| Crystal | Space group | Case | Method | Remark | Result |
|---|---|---|---|---|---|
| TiMg2GeN4 | R-3m | - | ML-r²SCAN | - | electron effective mass 0.6 m_0 |
| amorphous Te0.37Ge0.35As0.16Se0.12 | - | - | ML-r²SCAN+D3 | a learned potential made the glass | form. energy 0.0 eV/atom |
| Y2Ir2Al | C2/c | - | ML-r²SCAN | - | ρ(300 K) 86 μΩ·cm |
| Li3Se4Cl (2L) | - | - | ML-r²SCAN+rVV10 | this method failed a lab check | work of adhesion (W_ad) 0.29 J/m^2 |
| CaZnO2(110) slab | I-42d | - | ML-r²SCAN+rVV10 | - | surface energy γ 1.1 J/m^2 |
| LiBe4H3(BH4)6 | P42 | - | ML-r²SCAN | - | predicted energy gap 6.5 eV |
| Ti3Nb on a-Al2O3, interfacial oxygen 4.5 nm⁻² | - | - | ML-r²SCAN | a learned potential made the glass; this method failed a lab check | effective work function 3.8 eV |
| Tl(0001)/MnP-structured IrSi(011) | - | - | ML-r²SCAN+rVV10 | this method failed a lab check | separation work 1.5 J/m^2 |
| HgIn2Te4 | I-4 | In on Hg's site | ML-r²SCAN with HSE06 band edges | further charges may be stable | acceptor ionization energy (0/-1) 1.3 eV |
| Sc2Y3AsSe6 | Cmc2_1 | - | ML-HSE06 | - | predicted energy gap 1.1 eV |
| AlLu3C3 | Pmma | - | ML-r²SCAN+rVV10 | - | B_0 106 GPa |
| WAl3Nb2 | R-3m | - | ML-r²SCAN | - | Drude plasma frequency 3.5 eV |
| FrRb7O3 | P3m1 | - | ML-r²SCAN+rVV10 | - | modulus of elasticity in shear 3.6 GPa |
| Ag(100)/arsenene monolayer junction | - | - | ML-r²SCAN+rVV10 with HSE06 band edges | this method failed a lab check | n-type SBH 0.5 eV |
| P6422 TaSi2(10-10) on Fm-3m CaTe(100) | - | - | ML-r²SCAN+rVV10 with HSE06 band edges | this method failed a lab check | n-type SBH 0.8 eV |
| ScPd5S(107) slab | P4/mmm | - | ML-r²SCAN | - | ΔE_N* (r2SCAN) 0.2 eV |